monoclinic Br₆Cs₃NaRb₂ [C2/m, No. 12] by ML-r2SCAN+rVV10 shifted to the HSE06 gap => direct absorption edge (α = 10 μm⁻¹) 6.16 eV
monoclinic Ga₂GeHfO₈Sr [Pm, No. 6] by ML-r2SCAN shifted to the HSE06 gap => Abbe number 48.8